Within ML-DFT-r2SCAN, the (1$\bar{1}$0) triclinic magnesium arsenate surface in P$\bar{1}$, triclinic (from the bulk band edges) is found to have an ionization potential of 8.03 eV. the (11$\bar{1}$) monoclinic actinium phosphide AcP$_5$ surface in P2$_1$/m, monoclinic (from the bulk band edges) was studied in ML-r2SCAN+rVV10, where its ionization potential equals 4.65 eV. The (110) surface of MgSiP2 in Pna21 (from the bulk band edges) was studied in ML-r2SCAN+rVV10, where its ionization potential equals 5.56 eV. the (10$\bar{1}$1) trigonal BeInAlSiS$_6$ surface in P3$_1$, trigonal (from the bulk band edges) was studied in ML-r2SCAN+rVV10, where its ionization potential equals 6.89 eV. Within ML-r2SCAN+rVV10, the (100) tetragonal ordered Zn$_{0.6}$Hg$_{0.4}$Se surface in I$\bar{4}$m2, tetragonal (from the bulk band edges) is found to have an ionization potential of 5.60 eV. The (0001) surface of Bi6SnTe10 in R-3m (from the bulk band edges) was studied in ML-DFT-HSE06, where its ionization potential equals 5.21 eV. Within ML-DFT-r2SCAN, the (01$\bar{1}$2) rhombohedral nickel palladium fluoride NiPdF$_6$ surface in R$\bar{3}$, rhombohedral (from the bulk band edges) is found to have an ionization potential of 9.37 eV. Within ML-DFT-HSE06, the (100) surface of Sr2GaSbO6 in I4/m (from the bulk band edges) is found to have an ionization potential of 7.81 eV. the (100) cubic ScAsTe surface in P2$_1$3, cubic (from the bulk band edges) was studied in ML-DFT-HSE06, where its ionization potential equals 5.10 eV. Within ML-r2SCAN+rVV10, the (11$\bar{2}$0) rhombohedral CdAl$_4$Sb$_4$S surface in R3m, rhombohedral (from the bulk band edges) is found to have an ionization potential of 5.04 eV. Within ML-DFT-HSE06, the (0001) rhombohedral BaZr$_4$(AsO$_4$)$_6$ surface in R$\bar{3}$, rhombohedral (from the bulk band edges) is found to have an ionization potential of 8.94 eV. the (100) monoclinic NaGeNbO$_5$ surface in C2/c, monoclinic (from the bulk band edges) was studied in ML-DFT-HSE06, where its ionization potential equals 8.28 eV. Within ML-DFT-HSE06, the (001) orthorhombic barium iridium oxide Ba$_2$IrO$_5$ surface in Pnma, orthorhombic (from the bulk band edges) is found to have an ionization potential of 4.38 eV. the (10$\bar{1}$) monoclinic yttrium lanthanum nitride YLa$_5$N$_6$ surface in C2/m, monoclinic (from the bulk band edges) was studied in ML-DFT-r2SCAN, where its ionization potential equals 2.90 eV. the (210) orthorhombic KGdOF$_2$ surface in Pnma, orthorhombic (from the bulk band edges) was studied in ML-DFT-HSE06, where its ionization potential equals 5.96 eV. Within ML-r2SCAN+rVV10, the (20$\bar{1}$) monoclinic As$_2$Se$_2$S surface in C2/m, monoclinic (from the bulk band edges) is found to have an ionization potential of 5.14 eV. the (0001) trigonal manganese vanadium oxide Mn$_4$V$_2$O$_9$ surface in P$\bar{3}$c1, trigonal (from the bulk band edges) was studied in ML-r2SCAN+U, where its ionization potential equals 4.14 eV. the (011) orthorhombic radium silver fluoride Ra$_2$AgF$_8$ surface in Immm, orthorhombic (from the bulk band edges) was studied in ML-DFT-r2SCAN, where its ionization potential equals 8.03 eV. Within ML-DFT-HSE06, the (001) tetragonal B$_4$C$_2$S$_3$O$_6$ surface in I4$_1$/amd, tetragonal (from the bulk band edges) is found to have an ionization potential of 6.90 eV. Within ML-DFT-HSE06, the (100) orthorhombic silicon diselenide surface in Fdd2, orthorhombic (from the bulk band edges) is found to have an ionization potential of 6.86 eV. the (1$\bar{1}$0) triclinic rubidium neptunium bromide RbNpBr$_3$ surface in P$\bar{1}$, triclinic (from the bulk band edges) was studied in ML-r2SCAN+U+rVV10, where its ionization potential equals 3.55 eV. Within ML-r2SCAN+rVV10, the (100) monoclinic La(NO$_3$)$_3$ surface in P2$_1$/c, monoclinic (from the bulk band edges) is found to have an ionization potential of 8.64 eV. The (01-12) surface of BaCa2V2O8 in R-3 (from the bulk band edges) was studied in ML-DFT-HSE06, where its ionization potential equals 7.40 eV. the (0001) rhombohedral mercury aluminum selenide HgAl$_2$Se$_2$ surface in R$\bar{3}$m, rhombohedral (from the bulk band edges) was studied in ML-DFT-r2SCAN, where its ionization potential equals 5.66 eV. the (11$\bar{2}$) monoclinic calcium yttrium fluoride CaYF$_5$ surface in C2/c, monoclinic (from the bulk band edges) was studied in ML-DFT-HSE06, where its ionization potential equals 9.99 eV. Within ML-DFT-r2SCAN, the (01$\bar{1}$) triclinic NiH$_{26}$C$_{32}$N$_2$O$_{13}$ surface in P$\bar{1}$, triclinic (from the bulk band edges) is found to have an ionization potential of 5.44 eV. the (10$\bar{1}$0) trigonal iron tungsten oxide Fe$_2$WO$_6$ surface in P$\bar{3}$1m, trigonal (from the bulk band edges) was studied in ML-DFT-r2SCAN, where its ionization potential equals 6.68 eV. Within ML-DFT-HSE06, the (01-18) surface of BaFe2O(BO3)2 in R-3c (from the bulk band edges) is found to have an ionization potential of 7.46 eV. Within ML-DFT-r2SCAN, the (101) surface of Sn3PtSe4 in P42/m (from the bulk band edges) is found to have an ionization potential of 5.02 eV. Within ML-DFT-r2SCAN, the (001) monoclinic Ba$_2$Sr$_2$Y$_4$Ga$_2$S$_{13}$ surface in P2$_1$, monoclinic (from the bulk band edges) is found to have an ionization potential of 5.00 eV. Within ML-r2SCAN+U, the (010) surface of monoclinic Ag$_2$MnO(P$_2$O$_7$) in P2$_1$/c, monoclinic (from the bulk band edges) is found to have an ionization potential of 6.72 eV. the (110) tetragonal Pb$_2$CoSi$_2$O$_7$ surface in P$\bar{4}$2$_1$m, tetragonal (from the bulk band edges) was studied in ML-r2SCAN+U, where its ionization potential equals 5.72 eV.